Machine-learning estimates, not calculations

R32 Ni3Se2(10-11) on P4/nmm BaZrN2(001) | surrogate r2SCAN+rVV10 (remark: this method failed a lab check: work of separation) | ideal work of separation 1.32 J/m2
I-42d CuInSe2(110) on Aea2 Si2CN4(100) | surrogate r2SCAN+rVV10 | ideal work of separation 0.57 J/m2
ErMg(110)/Lu2WO6(001) | surrogate r2SCAN+rVV10 (remark: this method failed a lab check: work of separation) | ideal work of separation 2.91 J/m2
P63/mmc Mg(0001) on P-3m1 Ta2C(01-11) | surrogate r2SCAN+rVV10 | ideal work of separation 2.59 J/m2
Ag2BaSnS4(001)/hexagonal cadmium sulfide (11-20) | surrogate r2SCAN+rVV10 | ideal work of separation 0.71 J/m2
palladium monogermanide (111)/Pt2Si3(0001) | surrogate r2SCAN+rVV10 | ideal work of separation 2.43 J/m2
tetragonal barium titanate (100)/tetraindium triselenide (010) | surrogate r2SCAN+rVV10 | ideal work of separation 0.48 J/m2
Pna21 BeSiN2(100) on Immm Li2PdO2(001) | surrogate r2SCAN+rVV10 | ideal work of separation 1.57 J/m2
HoTl(111)/iridium oxide (110) | surrogate r2SCAN+rVV10 | ideal work of separation 4.5 J/m2
tetragonal yttrium disilicide (001)/zinc monoantimonide (010) | surrogate r2SCAN+rVV10 (remark: this method failed a lab check: work of separation) | ideal work of separation 1.18 J/m2
PdGa(110)/β-W(100) | surrogate r2SCAN+rVV10 | ideal work of separation 4.12 J/m2
rhodium(100)/titanium monosilicide (001) | surrogate r2SCAN+rVV10 | ideal work of separation 4.79 J/m2
Fm-3m YSe(100) on P4/nmm LaCuOSe(102) | surrogate r2SCAN+rVV10 (remark: this method failed a lab check: work of separation) | ideal work of separation 1.15 J/m2
niobium diboride (10-11)/PdCoO2(01-12) | surrogate r2SCAN+rVV10 | ideal work of separation 2.24 J/m2
niobium arsenide (101)/titanium nitride (100) | surrogate r2SCAN+rVV10 | ideal work of separation 1.54 J/m2
ScNiSb(110)/magnesium scandium sulfide (110) | surrogate r2SCAN+rVV10 | ideal work of separation 1.4 J/m2